Values estimated by a neural network for known or invented materials:

| Compound | Functional | Remark | Hole barrier from the first layer into the second [eV] |
|---|---|---|---|
| β-Al1.25In0.5Ga0.25O3/β-Al0.25In0.25Ga1.5O3 on β-Ga2O3(010) | an ML model of a dielectric-dependent hybrid with spin–orbit coupling | this method failed a lab check | -0.16 |
| PbHf0.25Sn0.75O3/LaIn0.5Lu0.5O3 on Ba0.5Sr0.5Hf0.25Sn0.75O3(001) | an ML model of a dielectric-dependent hybrid with spin–orbit coupling | this method failed a lab check | 0.19 |